compound; space group; case; functional; remark; formation energy with the Fermi level at midgap [eV]
Pb4HfTi3O12; I4mm; Hf vacancy, in the growth that favours it most; ML-r2SCAN with HSE06 band edges; further charges may be stable; 0.29
SrScRhS4; P21/m; sulfur-site vacancy (VS), growth conditions most conducive to defect formation; ML-r2SCAN with HSE06 band edges; further charges may be stable; 1.51
Ge8Se7Te; P-1; copper dopant on a germanium site (CuGe), growth conditions most conducive to defect formation; ML-r2SCAN+rVV10 with HSE06 band edges; further charges may be stable; 0.36
Y3GaO6; R-3; silicon dopant on a gallium site (SiGa), growth conditions most conducive to defect formation; ML-r2SCAN with HSE06 band edges; further charges may be stable; 0.62